## amorphous B73La13Y9Zn5 oxide
ML-r²SCAN+rVV10 results
remark: a learned potential made the glass
density: 3.43 g/cm³